Surrogate-model predictions

- Pd3Sn(100) (Pm-3m)/Rb2Se(111) (Fm-3m): ML-r2SCAN+rVV10 (remark: this method failed a lab check: work of separation) work of separation 0.9 J m-2
- Be(10-11) (P6_3/mmc)/BaSnO3(100) (Pm-3m): ML-r2SCAN+rVV10 (remark: this method failed a lab check: work of separation) work of separation 2.58 J m-2
- F-43m InSb(110) on P3121 BiPO4(10-10): ML-r2SCAN+rVV10 work of separation 0.41 J m-2
- Sr2SnS4(100) (Ama2)/CdS(110) (F-43m): ML-r2SCAN+rVV10 work of separation 0.8 J m-2
- MgSb2O6(001) (P4_2/mnm)/SiO2(01-11) (P3_221): ML-r2SCAN+rVV10 work of separation 1.91 J m-2
- Ta-ended Ta2B(001) (CuAl2 structure)/Al(001) interface: ML-r2SCAN+rVV10 (remark: this method has passed no lab check, and failed one on pairs that react) work of separation 3.73 J m-2
- Pm-3m LaZn(111) on P-3m1 BaMg2P2(0001): ML-r2SCAN+rVV10 (remark: this method failed a lab check: work of separation) work of separation 1.35 J m-2
- NbPd3(101) (I4/mmm)/IrGe4(10-10) (P3_121): ML-r2SCAN+rVV10 work of separation 3.69 J m-2
- Cu3Sn(001) (Pmmn)/Ge(100) (Fd-3m): ML-r2SCAN+rVV10 (remark: this method failed a lab check: work of separation) work of separation 1.53 J m-2
- W(111) (Im-3m)/Na3Sb(0001) (P6_3/mmc): ML-r2SCAN+rVV10 (remark: this method failed a lab check: work of separation) work of separation 1.26 J m-2
- HfH2(101) (I4/mmm)/CaSnO3(010) (Pnma): ML-r2SCAN+rVV10 (remark: this method failed a lab check: work of separation) work of separation 2.42 J m-2
- CsAuCl3(112) (I4/mmm)/Sr3SiO(100) (Pnma): ML-r2SCAN+rVV10 work of separation 1.94 J m-2
- BN(0001) (layered boron nitride structure)/Fe(110) interface: ML-r2SCAN+rVV10 (remark: this method failed its lab check) work of separation 0.8 J m-2
- RuAl(110) on MgF2(110) (rutile structure): ML-r2SCAN+rVV10 (remark: this method failed a lab check: a work of adhesion's change between two substrates) work of separation 0.62 J m-2
- Be(0001) (P6_3/mmc)/SrNiF6(11-20) (R-3m): ML-r2SCAN+rVV10 (remark: this method failed a lab check: work of separation) work of separation 2.5 J m-2
- Co2MnAl(100) (Fm-3m)/Pt(100) (Fm-3m): ML-r2SCAN+rVV10 work of separation 5.98 J m-2
- InSb(110) (F-43m)/GaP(110) (F-43m): ML-r2SCAN+rVV10 work of separation 0.87 J m-2
- MnIr(112) (P4/mmm)/Al6Ge5(10-11) (R-3c): ML-r2SCAN+rVV10 (remark: this method failed a lab check: work of separation) work of separation 3.26 J m-2
- NaTaO3(120) (orthorhombic perovskite structure)/Ir(001) interface: ML-r2SCAN+rVV10 (remark: this method failed a lab check: a work of adhesion's change between two substrates) work of separation 1.34 J m-2
- HoMg(110) (Pm-3m)/Rh(111) (Fm-3m): ML-r2SCAN+rVV10 work of separation 4.25 J m-2
- NiAs(10-10) (P6_3/mmc)/Mn2Au(001) (I4/mmm): ML-r2SCAN+rVV10 work of separation 2.7 J m-2
- ErSb(100) (Fm-3m)/MnSe(100) (Fm-3m): ML-r2SCAN+rVV10 (remark: this method failed a lab check: work of separation) work of separation 0.91 J m-2
- BaAg5(10-10) (P6/mmm)/KCl(100) (Fm-3m): ML-r2SCAN+rVV10 (remark: this method failed a lab check: work of separation) work of separation 0.39 J m-2
- Er(0001) (P6_3/mmc)/Sr(10-10) (P6_3/mmc): ML-r2SCAN+rVV10 work of separation 1.4 J m-2